Estimates, from a fitted model

# ML-estimated band gap [eV]; ML-estimated formation enthalpy [eV/atom]
Sr<sub>2</sub>Mo<sub>0.05</sub>W<sub>0.95</sub>O<sub>5</sub> is 3.82 -2.9
orthorhombic Ag<sub>3</sub>SbTe<sub>4</sub> (No. 31) is 0.18 -0.09
Zn<sub>0.02</sub>Ga<sub>0.99</sub>P<sub>0.98</sub>Se<sub>0.01</sub> is 2.28 -0.52
SiSe<sub>2</sub>O<sub>6</sub> is 5.75 -1.6
Cr0.5Rb0.5GeTe3 is 0.35 -0.39
PbTe<sub>0.6</sub>Se<sub>0.3465</sub>Ca<sub>0.0035</sub>S<sub>0.05</sub> is 0.30 -0.41
Mn<sub>1.7</sub>Fe<sub>0.3</sub>O<sub>7</sub> is 1.63 -1.0
W6V0.25As0.75Bi3O25 is 3.08 -1.9
Ba0.01Eu0.99O is 1.09 -3.2
NdHF<sub>10</sub>Au<sub>2</sub> is 3.64 -2.1
Cs2Rb0.03K0.97ScCl6 is 5.55 -2.4
Ag<sub>10</sub>Ni<sub>3</sub>TeO<sub>11</sub> is 1.25 -0.64
LaSbO<sub>4</sub> is 3.95 -2.7
orthorhombic Nd<sub>4</sub>Ge<sub>3</sub>O<sub>4</sub> (No. 38) is 0.88 -2.5
Pna21 KSnAsO5 is 3.90 -1.9
orthorhombic Sr<sub>0.8</sub>Ca<sub>0.2</sub>Fe<sub>2</sub>S<sub>2</sub>O (No. 59) is 0.90 -1.5
Bi<sub>6</sub>Ga<sub>4</sub>Ti<sub>3</sub>O<sub>21</sub> is 3.27 -2.1
Al<sub>0.34</sub>Ga<sub>1.064</sub>Tm<sub>0.456</sub>In<sub>0.14</sub>O<sub>3</sub> is 4.75 -2.8
CuBiP<sub>2</sub>S<sub>6</sub> is 1.48 -0.33
ZnCs2S2 is 4.03 -1.3
Cd0.99Ca0.01S is 2.50 -0.79
NiRb<sub>2</sub>Si<sub>2</sub>O<sub>6</sub> is 4.46 -2.5
Cd<sub>2</sub>SrN<sub>2</sub> is 1.02 -0.28
K3BeSn4P5 is 1.35 -0.40
SnZrTe<sub>3</sub> is 0.32 -0.73
Sn2MnC6O6 is 3.16 -0.79
Ag<sub>2</sub>Ge<sub>0.99</sub>Sn<sub>0.01</sub>Te<sub>3</sub> is 0.22 -0.10
Al<sub>0.82</sub>Ga<sub>0.18</sub>P is 2.46 -0.75
CrSb<sub>3</sub>Cl<sub>18</sub> is 2.25 -0.9
tetragonal CdK<sub>2</sub>GeS<sub>4</sub> (No. 82) is 3.27 -1.0
Li<sub>0.7</sub>Na<sub>0.3</sub>SbSe<sub>2</sub> is 1.05 -0.67
Si<sub>0.85</sub>Ge<sub>0.15</sub>Se<sub>2</sub> is 2.25 -0.54